Estimated by a model fitted to DFT

hexagonal Cd(10-11) on top of rhombohedral HgIn(10-14)
functional: ML-predicted r2SCAN+rVV10
ideal work of separation: 1.2 J m⁻²